Estimates from a network trained on simulations for materials that may not exist (not calculations)

According to ML-r2SCAN, ZnAl4SbOF13 (Cmc21) (at 300 K) has a lattice thermal conductivity of 1.95 W/(m·K).